Task: estimate the ML-r2SCAN meta-GGA result for a (111) slab of Gd2Ba6O [#12].
Answer: r2SCAN-calculated hydrogen adsorption energy ΔE_H -0.85 eV